Properties predicted by machine learning for possibly hypothetical materials

compound & space group & case & method & vacuum work function [eV] \\
\hline
RuGa & P4/mmm & (110) face & ML-r2SCAN meta-GGA & 4.7 \\
Sc2PbGa2 & P4/mbm & (101) surface & ML-r2SCAN meta-GGA & 3.9 \\